ML-r2SCAN meta-GGA predicts that Si₃N₄ (silicon nitride) (P31c) (at a temperature of 300 K) has an isotopically pure lattice thermal conductivity of 154 W/(m K).

ML-r2SCAN meta-GGA predicts that amorphous 76TeO₂–24MgO (mol%) (remark: a learned potential made the glass) has a static dielectric constant of 18.

an ML model of a learned potential predicts that amorphous Si25Ge20Se35Te20 has a density of 4.0 g/cm³.

ML-r2SCAN meta-GGA gives LaYTi4Si2 (P42/n) a bulk modulus of 84 GPa.